# Learned estimates of DFT results for known or invented materials (not first-principles results)

1. YAu₃Mn₃ [P2₁/m]: ML-DFT (r2SCAN) DOS(E_F) 0.465 per eV per atom
2. La₄Pd₂Sn [Cmcm]: ML-DFT (r2SCAN) DOS(E_F) 0.78 per eV per atom
3. Ti₄LiAuP₂ [P6̄m2]: ML-DFT (r2SCAN) DOS(E_F) 0.625 per eV per atom
4. La4AsCu2 [Cmcm]: ML-r2SCAN+rVV10 DOS(E_F) 0.83 per eV per atom